Output of a DFT surrogate for possibly hypothetical materials (not first-principles results).

[ML-r2SCAN] Fe4InP2 [P4_2/mnm, no. 136], Fe and In on each other's sites, charge: 0: total energy change on exchanging the positions of two nearby atoms = 2.36 eV
[ML-r2SCAN] Sn2Sc [Cmcm, no. 63], Sn and Sc on each other's sites, charge: 0: total energy change on exchanging the positions of two nearby atoms = 2.19 eV
[ML-r2SCAN] Nb2TaHfN4 [P-43m, no. 215], Hf and Nb on each other's sites, charge: 0: total energy change on exchanging the positions of two nearby atoms = -0.50 eV
[ML-r2SCAN] CuAg2Ba2O2Se2 [I4/mmm, no. 139], Ag and Cu on each other's sites, charge: 0: total energy change on exchanging the positions of two nearby atoms = 0.45 eV
[ML-r2SCAN+rVV10] Na2SnBi [P4/mmm], Bi and Sn on each other's sites, charge: 0: total energy change on exchanging the positions of two nearby atoms = 0.07 eV
[ML-r2SCAN+rVV10] CsRbCa2P2 [P4mm], Ca and Rb on each other's sites, charge: 0: total energy change on exchanging the positions of two nearby atoms = 0.86 eV
[ML-r2SCAN] U2CoIn [P4/mmm], Co and In on each other's sites, charge: 0: total energy change on exchanging the positions of two nearby atoms = 1.27 eV
[ML-r2SCAN] Gd2Sn4B12Ir15Rh3 [I4/mmm, no. 139], B and Ir on each other's sites, charge: 0: total energy change on exchanging the positions of two nearby atoms = 2.61 eV
[ML-r2SCAN] InCu2O4 [I4_1/a, no. 88], Cu and In on each other's sites, charge: 0: total energy change on exchanging the positions of two nearby atoms = 2.30 eV
[ML-r2SCAN] La6C4As [Cmcm, no. 63], As and La on each other's sites, charge: 0: total energy change on exchanging the positions of two nearby atoms = 5.22 eV
[ML-r2SCAN] Ac2SnO5 [C2/c], Sn and Ac on each other's sites, charge: 0: total energy change on exchanging the positions of two nearby atoms = 2.48 eV
[ML-r2SCAN] IrFe3 [R-3m, no. 166], Fe and Ir on each other's sites, charge: 0: total energy change on exchanging the positions of two nearby atoms = 0.15 eV